This document contains no calculations or measurements, only machine-learned estimates of what each named method would give. Some random noise has been added.

With exchange and correlation described by estimated r2SCAN, the work of separation for Mo(110)/HfO2(111) (baddeleyite structure) with S at 8.2 atoms per nm² between film and substrate (remark: not checked against measurements) is 0.2 J/m².
Turning to Rh(111) deposited over Si at an areal density of 6.2 nm^-2 on CaCO3(10-14) (calcite structure) (remark: not checked against measurements), the estimated r2SCAN relaxed work of adhesion amounts to 0.1 J/m².
Estimated HSE06 predicts the pair binding energy for Se substituting for As directly beside the Sb-on-As substitution in InGaAs2 (P-4m2) (remark: all defects neutral) to be 0.4 eV.
The interfacial work of separation (both surfaces relaxed, impurity retained by the one that binds it more strongly) for an interface holding 0.44 ML of P between Co(0001) and X2 oxyorthosilicate-type Y2SiO5(-111) (remark: this method failed a lab check: a work of adhesion's change between two substrates), according to estimated r2SCAN+rVV10, is about 0.60 J/m2.
Property: interfacial segregation energy; system: Ti3Pd5 (relaxed from COD 1522190) on Si(110) with one Pt atom in an interstitial position at the interface (remark: an idealized interface); estimated r2SCAN value: about -2.2 eV.
